Calculated results with some random noise added

With approximate HSE06, we obtain for a single Al atom replacing Si adjacent to one Cl atom in place of a host C atom in 4H-SiC a binding energy (Fermi level at the valence band's top) of 1.76 eV. With approximate HSE06, we obtain for Sn on In's site next to interstitial F in InGaZnO4 (P2/m) (an ordered alloy) (remark: Sn_In–F_i(0) is lower with its parts further apart; Sn_In–F_i can rearrange into a lower defect; F_i can rearrange into a lower defect) a charge-neutral pair binding energy of 2.25 eV. Calculations on the Li_Ga-S_O complex in beta-Ga2O3 with approximate HSE06 yield a fixed-charge binding energy for Li_Ga(-2) + S_O(+2) → Li_Ga–S_O(0) of 2.52 eV. With approximate HSE06, we obtain for the nearest-neighbour configuration of the Si-on-Zr substitution and the Si-on-Zr substitution in monoclinic ZrO2 (P21/c) a pair binding energy for a Fermi level at the host's own trapped hole's level of 0.21 eV.